Task: estimate the ML-r2SCAN result for Ga$_{53}$N$_{47}$ glass (ρ = 2.742 g/cm³) (remark: a learned potential made the glass).
Answer: total dielectric constant (electronic + ionic) 12.4

Task: estimate the ML-r2SCAN result for Na$_{4}$WSe$_{4}$S (P2$_{1}$).
Answer: bulk modulus B$_{0}$ 17.7 GPa

Task: estimate the ML-r2SCAN result for Na$_{12}$Tl$_{3}$Ge (I4/mmm).
Answer: intraband plasma frequency 3.06 eV

Task: estimate the ML-r2SCAN+rVV10 result for amorphous Al39Ti29Sb25Hf7 oxide (remark: a learned potential made the glass).
Answer: gravimetric density 4.72 g cm⁻³

Task: estimate the ML-r2SCAN+rVV10 with HSE06 band edges result for 1L-arsenene in contact with Pb(100) (remark: this method failed a lab check).
Answer: n-SBH 0.62 eV

Task: estimate the ML-r2SCAN+rVV10 result for P4/nmm NdSF(001) on R-3c Al2O3(0001) (remark: this method failed a lab check).
Answer: work of separation per unit area 0.80 J/m2

Task: estimate the ML-HSE06 result for the F$_{O}$ defect in InCu$_{8}$Si$_{3}$RuO$_{18}$ (P4/mmm) (remark: further charges may be stable).
Answer: (+1/0) CTL above the VBM 1.64 eV

Q: What does ML-HSE06 give for Al on Si's site in Cd2GeSiAs4 (I-4) (remark: further charges may be stable)?
A: The acceptor ionization energy (0/−1) is 0.02 eV.